Estimated by a model fitted to DFT

Within ML-r²SCAN+rVV10, Al(111) on Ta-ended TaN(10−11) (tungsten carbide structure) (remark: this method has passed no lab check, and failed one on pairs that react) is found to have an interface separation energy of 3.41 J/m².
Within ML-r²SCAN+rVV10, the fcc Ag(111)/hexagonal Ta2AlC(0001) interface is found to have a work of separation per unit area of 3.37 J/m².
Within ML-r²SCAN+rVV10, the hexagonal Cd(10-11)/body-centered tetragonal In(001) interface is found to have a work of separation per unit area of 1.04 J/m².
Within ML-r²SCAN+rVV10, Pb(001) on C-ended WC(0001) (tungsten carbide structure) (remark: this method has passed no lab check, and failed one on pairs that react) is found to have an interface separation energy of 2.15 J/m².